Learned estimates of DFT results for real and hypothetical materials (not first-principles results):

With ML-r²SCAN, we obtain for B8 Ge1 Re3 Zr10 [Pnma] a free-carrier plasma frequency of 2.0 eV.
With ML-r²SCAN, we obtain for Mg2 Pd3 Sn1 [R-3m] a free-carrier plasma frequency of 4.7 eV.
Calculations on Au3 Ba2 Mg1 Y4 [P-4m2] with ML-r²SCAN yield a free-carrier plasma frequency of 2.4 eV.
Calculations on Mn5 Ni5 Se16 Si1 [Pm] with ML-r²SCAN yield a free-carrier plasma frequency of 1.7 eV.
With ML-r²SCAN, we obtain for Co4 Ga2 Mg1 Pd14 Y4 [C2/m] a free-carrier plasma frequency of 2.8 eV.
Calculations on Li1 Ni1 Si1 Y5 Zn1 [P4/mmm] with ML-r²SCAN yield a free-carrier plasma frequency of 2.4 eV.
With ML-r²SCAN, we obtain for Ca2Si5Ni3Pd2Au5 [Pc] a free-carrier plasma frequency of 3.7 eV.
Calculations on Ba1 Ca3 Ga1 In3 Y8 [R-3m] with ML-r²SCAN yield a free-carrier plasma frequency of 1.5 eV.
With ML-r²SCAN, we obtain for Ag1 Sc4 [C2/m] a free-carrier plasma frequency of 2.0 eV.
With ML-r²SCAN, we obtain for alpha-UB₂C a free-carrier plasma frequency of 2.4 eV.
With ML-r²SCAN, we obtain for In1 Mg1 Pd3 [C2/c] a free-carrier plasma frequency of 6.2 eV.
Calculations on Ag2 Ba4 Cu1 S6 Sr2 Te3 [Pm] with ML-r2SCAN+rVV10 yield a free-carrier plasma frequency of 2.0 eV.